{"formula": "rhombohedral Tl3Ce3US8", "sg": "R-3m", "xc": "ML-r2SCAN+rVV10", "ΔE to next CB (same spin) [eV]": 0.03}
{"formula": "monoclinic La2FeF8", "sg": "C2/m", "xc": "ML-r2SCAN+U", "ΔE to next CB (same spin) [eV]": 0.07}
{"formula": "Mn2GeS4", "sg": "I41/a", "xc": "ML-r2SCAN+U", "ΔE to next CB (same spin) [eV]": 0.40}
{"formula": "monoclinic Am3Gd5O12", "sg": "C2/c", "xc": "ML-r²SCAN", "ΔE to next CB (same spin) [eV]": 0.02}
{"formula": "triclinic RbUH2Cl8", "sg": "P-1", "xc": "ML-r2SCAN+rVV10", "ΔE to next CB (same spin) [eV]": 0.03}
{"formula": "orthorhombic CuMg14ZnO16", "sg": "Cmmm", "xc": "ML-r2SCAN+U", "ΔE to next CB (same spin) [eV]": 2.83}
{"formula": "NaFe2W3O12", "sg": "P-1", "xc": "ML-r2SCAN+U", "ΔE to next CB (same spin) [eV]": 0.04}
{"formula": "monoclinic Cu3Cr2O9", "sg": "C2/m", "xc": "ML-r²SCAN", "ΔE to next CB (same spin) [eV]": 0.03}
{"formula": "triclinic FeBi3(BO3)4", "sg": "P-1", "xc": "ML-r²SCAN", "ΔE to next CB (same spin) [eV]": 0.01}
{"formula": "monoclinic K2CeS3", "sg": "C2/m", "xc": "ML-r2SCAN+rVV10", "ΔE to next CB (same spin) [eV]": 0.00}
{"formula": "monoclinic Fe4W2O9", "sg": "C2", "xc": "ML-r2SCAN+U", "ΔE to next CB (same spin) [eV]": 0.02}
{"formula": "V9Sb7O32", "sg": "P-1", "xc": "ML-r2SCAN+U", "ΔE to next CB (same spin) [eV]": 0.02}